Estimates for ideal, clean interfaces

ML-predicted r2SCAN+rVV10 predicts that Fd-3m PrPt2(111) on Pm-3m LaSn3(110) has a work of separation W_sep of 2.58 J/m².
ML-predicted r2SCAN+rVV10 predicts that hexagonal Hf(0001) on an orthorhombic RuAl2(001) substrate (remark: this method failed a lab check: work of separation) has a work of separation W_sep of 3.92 J/m².